Estimated by a model fitted to DFT

{"formula": "monoclinic HfO2", "case": "1NN complex of Cd substituting for Hf with Ta occupying one Hf site", "xc": "surrogate HSE06", "energy gain upon Cd_Hf(-2) + Ta_Hf(0) → Cd_Hf–Ta_Hf(-2) [eV]": 0.17}